{"compound": "Mg3GeSb6Rh", "space_group": "P-4m2, No. 115", "method": "ML-r2SCAN+rVV10", "estimated band gap [eV]": 0.00}
{"compound": "Zn2Ca8Li6Si2O17", "space_group": "Pc, No. 7", "method": "ML-r2SCAN", "static dielectric constant": 12.5}
{"compound": "BaGeTeO6", "space_group": "P312", "system": "Cl on O's site, in the growth that favours it most", "method": "ML-r2SCAN with HSE06 band edges", "remark": "further charges may be stable", "formation energy with Fermi level in mid gap [eV]": 1.53}
{"compound": "RbGdYH2O2", "space_group": "P63/mmc", "method": "ML-r2SCAN", "estimated band gap [eV]": 0.00}
{"compound": "Co15Zn8LaSe32", "space_group": "R-3m, No. 166", "method": "ML-r2SCAN", "shear modulus [GPa]": 44.7}
{"compound": "PtCrCa2O6", "space_group": "P21/c, No. 14", "method": "ML-r2SCAN+U", "plasma frequency [eV]": 1.08}
{"compound": "KCuO2 (010) [Cmcm] on an InP (111)B [F-43m] substrate", "method": "ML-r2SCAN+rVV10 with HSE06 band edges", "valence offset (film less substrate) [eV]": -2.11}
{"compound": "Pu3YNa4S8", "space_group": "R-3m, No. 166", "method": "ML-r2SCAN+rVV10", "mean linear thermal expansion at 300 K [ppm/K]": 16.4}
{"compound": "Zr3Hf3Sr4S16", "space_group": "C2/m, No. 12", "system": "at 300 K", "method": "ML-r2SCAN", "isotopically pure lattice thermal conductivity [W/(m K)]": 2.65}
{"compound": "NiTmGe2", "space_group": "Cmcm, No. 63", "method": "ML-r2SCAN", "shear modulus [GPa]": 41.7}
{"compound": "C13H15NO3", "space_group": "P-1", "method": "ML-r2SCAN+rVV10", "estimated band gap [eV]": 3.01}
{"compound": "GaMg2MnTe4", "space_group": "I23, No. 197", "system": "(111) surface, from the bulk band edges", "method": "ML-HSE06", "ionization potential [eV]": 5.42}